Estimates, from a fitted model

Columns: ML-estimated work function [electron volts]; ML-estimated formation enthalpy [eV/atom]; ML-estimated highest optical mode frequency [meV]; ML-estimated room-temperature thermal conductivity [W/(m K)]; ML-estimated volume per atom [Å³]
Sc1.5Al1.5Te4, 4.82 -1.01 47.0 1.6 30
WSe0.8S1.2, 5.05 -0.81 52.6 50 18.7
SnTe2, 5.13 -0.21 21.5 1.7 31
Se4O9, 5.97 -0.69 119 2.3 15.2
Ba2Fe, 2.23 0.14 22.5 2.0 43
GaSiTe, 4.83 -0.36 54.5 11 26
Fe4P2Se, 4.60 -0.48 52.0 3.7 13.0
SnPbSe2, 4.64 -0.46 8.30 1.0 28
Rb4O7, 3.99 -1.01 136 1.2 21
Sc3Te3As, 4.52 -1.42 32.0 1.8 26
AuSi2, 5.03 -0.03 54.0 16 17.7
SbCrO3, 5.17 -1.89 88.3 3.2 11.9
MgSrO2, 3.44 -3.03 63.8 5.7 13.4
CuSi, 4.87 -0.04 47.5 46 14.0
Ca0.85Pr0.15B6, 2.77 -0.43 160 18 10.2
Mn3Hf6C3S3N11, 4.43 -1.11 189 4.1 14.0